1. LaZn on 6H-SiC(0001): ML-r²SCAN specific interface energy γi 1.37 J m⁻²